- bilayer Ta₂PdTe₆: ML-r2SCAN+rVV10 (remark: this method failed a lab check) work of separation 0.352 J/m²
- bilayer Ga₂Te₅: ML-r2SCAN+rVV10 (remark: this method failed a lab check) work of separation 0.280 J/m²
- bilayer CoCl₂: ML-r2SCAN+rVV10 (remark: this method failed a lab check) work of separation 0.207 J/m²
- bilayer Mn(OAg)₂: ML-r2SCAN+rVV10 (remark: this method failed a lab check) work of separation 0.438 J/m²